Estimated by a model fitted to DFT

At the ML-r2SCAN+rVV10 level, tetragonal Nb5Si3(101) on an orthorhombic RuP2(001) substrate (remark: this method failed a lab check: work of separation) shows a work of interfacial separation of 4.07 J/m^2. According to ML-r2SCAN+rVV10, hexagonal VP(10-10) on a trigonal Ta2C(0001) substrate has a work of interfacial separation of 4.03 J/m^2.